None of the values below was calculated or measured; each is a machine-learned estimate of what the named method would yield. Some random noise has been added.

The surrogate r²SCAN+rVV10 functional places the relaxed adhesion energy (work per area to split the interface, minimized over which surface keeps the impurity) for a film of W (110) on ZrN (001) (rock salt type) with sulfur impurities at 6.0e14 cm⁻² at the interface (remark: this method has passed no lab check, and failed one on pairs that react) at 1.52 J/m2.
Within the surrogate r²SCAN+rVV10 approximation, the relaxed separation work for an interface holding boron at 9.4 atoms per nm² between Cu (111) and Al₂O₃ (112̄0) (corundum structure) (remark: this method failed a lab check: a work of adhesion's change between two substrates) takes the value 1.5 J/m2.
System: Cd (0001) on Al-terminated AlB₂ (0001) (aluminium diboride type) with fluorine at a coverage of 0.29 ML between them (remark: this method has passed no lab check, and failed one on pairs that react); functional: surrogate r²SCAN+rVV10; interfacial work of separation: 0.74 J/m2.
For the work of separation (relaxed separated slabs minus the joined interface, per unit area, with the impurity on its preferred side) for N-terminated Ta₂N (1̄21̄1) (ε-Fe2N type) covered first with fluorine at a coverage of 1/4 ML and then with Ni (111) (remark: not checked against measurements), the surrogate r2SCAN value is 1.52 J/m2.
For Rh (001) bonded to Si₃N₄ (0001) (β-silicon nitride structure) with 13.0 atoms of hydrogen per square nanometre in between (remark: this method failed its lab check), the impurity-modified work of separation at the surrogate r²SCAN+rVV10 level of theory is 1.5 J/m2.
Using surrogate r²SCAN+rVV10, we find that the impurity-modified work of separation for the interface between Al (111) and TaB (101) (CrB type) containing chlorine impurities at 1.2e15 cm⁻² (remark: this method has passed no lab check, and failed one on pairs that react) is about 1.17 J/m2.
Method: surrogate r2SCAN; property: interfacial work of separation; structure: the Ag (111)/TiN (110) (rock salt type) interface after the addition of 11.2 magnesium atoms per square nanometre (remark: not checked against measurements); value: 2.0 J/m2.
Based on surrogate r²SCAN+rVV10, the work of adhesion (energy per area to part the interface into relaxed surfaces, leaving the impurity where the energy is lower) for the interface between Co (0001) and ZrO₂ (1̄11) (baddeleyite structure) containing 1.4e15 fluorine atoms per square centimetre (remark: this method failed a lab check: a work of adhesion's change between two substrates) is estimated at 1.0 J/m2.
Modelling a layer of Pd (111) on a substrate of PdCoO₂ (011̄2) (delafossite type) with 5.8 boron atoms per square nanometre sandwiched between them (remark: this method has passed no lab check, and failed one on pairs that react) with surrogate r²SCAN+rVV10, one finds that the separation energy per unit area (after relaxation, impurity kept on the side that minimizes the energy) is 2.61 J/m2.
The work of adhesion (energy per area to part the interface into relaxed surfaces, leaving the impurity where the energy is lower) that surrogate r²SCAN+rVV10 assigns to an overlayer of TiN (001) on PtSi (011) (MnP type) with hydrogen at an areal density of 6.0 nm^-2 at the buried interface (remark: this method has passed no lab check, and failed one on pairs that react) is 0.5 J/m2.
The surrogate r2SCAN value of the relaxed work of separation (impurity left on the energetically preferred surface) for La (111) deposited over fluorine at a dose of 5.9e14 cm^-2 on TaB (111) (CrB type) (remark: not checked against measurements) is 2.5 J/m2.
As for Cr (110) bonded to ZnO (101̄0) (wurtzite type) with chlorine at 3.0 atoms per nm² in between (remark: this method failed a lab check: a work of adhesion's change between two substrates), the relaxed separation work (lower of the values for leaving the impurity on the film or on the substrate) with surrogate r²SCAN+rVV10 comes out at 0.88 J/m2.
The value we adopt for the surrogate r²SCAN+rVV10 work of adhesion (energy per area to part the interface into relaxed surfaces, leaving the impurity where the energy is lower) of Cu (111) deposited over sulfur at 3.6 atoms per nm² on WSi₂ (001) (molybdenum disilicide type) (remark: this method has passed no lab check, and failed one on pairs that react) is about 2.02 J/m2.
In the case of Sb (0001) in contact with Ta₂O₅ (100) (B-type pentoxide type) across an interface containing a sheet density of 1.0e15 sulfur atoms per cm² (remark: not checked against measurements), the interfacial work of separation (both surfaces relaxed, impurity retained by the one that binds it more strongly) from surrogate r2SCAN is 0.0 J/m2.
Result for the interface between Ag (001) and W₂C (111) (ζ-Fe2N type) containing 1.17 ML of fluorine (remark: this method has passed no lab check, and failed one on pairs that react), surrogate r²SCAN+rVV10 level, relaxed work of separation (cost per unit area of detaching the film, with the impurity on the more favourable face): 1.57 J/m2.
Applied to the Os (0001)/W-terminated WC (0001) (tungsten carbide type) interface after the addition of oxygen at an areal density of 6.8 nm^-2 (remark: this method has passed no lab check, and failed one on pairs that react), surrogate r²SCAN+rVV10 gives the relaxed adhesion energy (work per area to split the interface, minimized over which surface keeps the impurity) as about 2.28 J/m2.
